# Estimates from a network trained on simulations (not first-principles results)

ML-r²SCAN+rVV10 with HSE06 band edges run on rock-salt NdSb(100)/cubic KMgF₃(100), fit 2 (remark: this method failed a lab check; 4f levels left out) finished: electron injection barrier = 3.29 eV
ML-r²SCAN+rVV10 with HSE06 band edges run on orthorhombic NiGe(101)/cubic TlBr(110) (remark: this method failed a lab check) finished: electron injection barrier = 0.24 eV
ML-r²SCAN+rVV10 with HSE06 band edges run on P4/mbm Hf3Ge2(100) on Pnma SrY2O4(001) (remark: this method failed a lab check) finished: electron injection barrier = 0.93 eV
ML-r²SCAN+rVV10 with HSE06 band edges run on rhombohedral PtTe(0001)/tetragonal ZnF₂(110) (remark: this method failed a lab check) finished: electron injection barrier = 0.95 eV
ML-r²SCAN+rVV10 with HSE06 band edges run on Fm-3m ScAs(100) on I4/mmm Na2HgO2(001) (remark: this method failed a lab check) finished: electron injection barrier = 0.84 eV
ML-r²SCAN+rVV10 with HSE06 band edges run on cubic SrMg(110)/tetragonal Pr₂O₂Te(102) (remark: this method failed a lab check; 4f levels left out) finished: electron injection barrier = 0.49 eV
ML-r²SCAN+rVV10 with HSE06 band edges run on cubic CoAl(110)/cubic KBr(110), fit 3 (remark: this method failed a lab check) finished: electron injection barrier = 2.03 eV
ML-r²SCAN+rVV10 with HSE06 band edges run on orthorhombic Co₂Si(001)/orthorhombic KO(010), fit 4 (remark: this method failed a lab check) finished: electron injection barrier = 2.64 eV
ML-r²SCAN+rVV10 with HSE06 band edges run on rock-salt TbAs(100)/orthorhombic Ba₂ZnAs₂(010) (remark: this method failed a lab check; 4f levels left out) finished: electron injection barrier = 0.69 eV
ML-r²SCAN+rVV10 with HSE06 band edges run on fcc Pt(111)/trigonal BaZnO₂(011̄2) (remark: this method failed a lab check) finished: electron injection barrier = 2.16 eV
ML-r²SCAN+rVV10 with HSE06 band edges run on fcc Pt(111)/orthorhombic GeAsSe(001), fit 2 (remark: this method failed a lab check) finished: electron injection barrier = 1.07 eV
ML-r²SCAN+rVV10 with HSE06 band edges run on TaN(101̄0) [P6̄m2]/rhombohedral MnTiO₃(101̄4) (remark: this method failed a lab check) finished: electron injection barrier = 1.58 eV
ML-r²SCAN+rVV10 with HSE06 band edges run on bcc Nb(111)/cubic Ho₂O₃(100) (remark: this method failed a lab check; 4f levels left out) finished: electron injection barrier = 1.28 eV
ML-r²SCAN+rVV10 with HSE06 band edges run on cubic TiW(111) [bcc (111)]/c-BN(110) (remark: this method failed a lab check) finished: electron injection barrier = 2.93 eV
ML-r²SCAN+rVV10 with HSE06 band edges run on monoclinic MoO₂(010)/cubic C(111) (remark: this method failed a lab check) finished: electron injection barrier = 3.93 eV
ML-r²SCAN+rVV10 with HSE06 band edges run on monoclinic Ni₃Sn₄(001)/rhombohedral LaCuO₂(011̄2) (remark: this method failed a lab check) finished: electron injection barrier = 1.51 eV
ML-r²SCAN+rVV10 with HSE06 band edges run on cubic ZrN(100)/antiperovskite Sr₃BiN(100) (remark: this method failed a lab check) finished: electron injection barrier = 0.15 eV
ML-r²SCAN+rVV10 with HSE06 band edges run on cubic MgAg(110)/orthorhombic LaYO₃(100) (remark: this method failed a lab check) finished: electron injection barrier = 2.34 eV
ML-r²SCAN+rVV10 with HSE06 band edges run on cubic CoSi(100)/orthorhombic Ca₂Ga₂O₅(010) (remark: this method failed a lab check) finished: electron injection barrier = 0.96 eV
ML-r²SCAN+rVV10 with HSE06 band edges run on R-3m PtCoO2(0001) on P63/mmc LiO(0001) (remark: this method failed a lab check) finished: electron injection barrier = 2.92 eV
ML-r²SCAN+rVV10 with HSE06 band edges run on P63/mcm Hf5Ge3(10-10) on I4/mmm Na2HgO2(001) (remark: this method failed a lab check) finished: electron injection barrier = 1.00 eV
ML-r²SCAN+rVV10 with HSE06 band edges run on Fm-3m Pd(111) on Pnma SrCO3(100) (remark: this method failed a lab check) finished: electron injection barrier = 3.52 eV
ML-r²SCAN+rVV10 with HSE06 band edges run on hexagonal Hf(101̄0)/rhombohedral RbLaO₂(0001) (remark: this method failed a lab check) finished: electron injection barrier = 4.19 eV
ML-r²SCAN+rVV10 with HSE06 band edges run on Pm-3m NiAl(111) on I4/mcm CsN3(100) (remark: this method failed a lab check) finished: electron injection barrier = 1.94 eV